Estimates, from a fitted model

For each compound: ML-estimated v_L [km s⁻¹]; ML-estimated melting point [kelvin]; ML-estimated modulus of compression [GPa]
As₂BGaH₃NaO₁₀ | 5.4 931 58
Cu₂Ga₀.₀₉Ge₀.₉₁Se₃ | 3.6 991 48
Ba2BS | 3.4 1490 30
Cu₀.₅₂Ag₀.₄₈InTe₂ | 3.4 1014 38
Y₀.₇₅Mg₀.₂₅ | 4.3 1271 42
BaS₁.₆Se₀.₄ | 3.8 1314 40
LiRbTe | 2.9 1072 19
Sn₀.₆Hf₀.₄O₂ | 6.6 2346 210
Zn₀.₉Cd₀.₁ | 4.1 673 65
Cs0.98Rb0.02CdP | 3.1 1077 25
C₂CaMn₅O₁₄Ti₂ | 6.9 1469 130
Cd2SnSiP4 | 5.1 1158 77
La₀.₉Eu₀.₁ | 2.6 1128 25
OSSbZn | 3.9 1085 42
ReMoO5 | 4.7 1225 60
YbIn₀.₉₄Sn₀.₀₆Pt | 3.4 1562 100
Al₂Cu₀.₅₆Zn₀.₄₄O₄ (Fd-3m, cubic) | 9 1974 210
As₄Cd₃K₂Si | 3.6 1163 38
Br₃Cl₃CsK₃Pb | 2.6 796 14
Ba0.92Ni4Sb7.43Sn4.57 | 4.2 1058 80
Eu2Pd3Se2 (R-3m) | 3.7 1451 77
Al₂Ba₂P₄Sr (C2/m, monoclinic) | 4.8 1728 50
Mg₃S₀.₈₅Te₀.₁₅O₆ | 7.3 1659 100
Ga₂Se₆Zn₃ | 4.0 1375 50